Calculated results with some random noise added

## BN, interstitial Li in charge state +1, hexagonal
approximate r2SCAN results
hopping barrier for long-range diffusion (within the (0 0 1) plane): 0.55 eV

## monoclinic HfO2, Mg interstitial carrying total charge +2
approximate r2SCAN results
energy barrier for diffusion (excluding formation) (within the (-1 0 2) plane): 3.09 eV

## ZnO, -2 state of Ni_Zn bound to a nearest-neighbour Zn vacancy, wurtzite, unpaired electrons: 2
approximate r2SCAN results
migration enthalpy (within the (0 0 1) plane): 0.96 eV

## YOF (R-3m), interstitially diffusing H [+1], rhombohedral
approximate r2SCAN results
hopping barrier for long-range diffusion (within the (0 0 1) plane): 0.19 eV

## BAs, interstitial S atom carrying total charge 0, zinc-blende
approximate HSE06 results
migration barrier (in all three dimensions): 0.82 eV

## Ir (Fm-3m), vacancy-mediated Zn_Ir (V_Ir partner), fcc
approximate r2SCAN results
migration enthalpy (in all three dimensions): 2.68 eV

## germanium, Ag interstitial, q = +1
approximate r2SCAN results
migration barrier (in all three dimensions): 0.27 eV

## YF3 (Pnma), H(i) in the -1 charge state, orthorhombic
approximate r2SCAN results
migration barrier (in all three dimensions): 0.89 eV

## Ga2O3 (C2/m), Ga-site Ti with an adjacent Ga vacancy with charge -2, β-phase
approximate HSE06 results
diffusion barrier (along [0 1 0]): 2.9 eV

## ZnTe (F-43m), migration of interstitial Cl, zinc-blende, charge +1
approximate r2SCAN results
remark: The final single points moved r2SCAN's barrier by -0.15 eV, so it depends on the k-points, or on which electronic state a run finds
energy barrier for diffusion (excluding formation) (in all three dimensions): 0.53 eV

## CaF2, mobile interstitial He in charge state 0, fluorite-type
approximate r2SCAN results
migration enthalpy (in all three dimensions): 1.56 eV

## bcc Mo, Zr_Mo + V_Mo complex
approximate r2SCAN results
kinetic barrier to long-range diffusion (in all three dimensions): 1.57 eV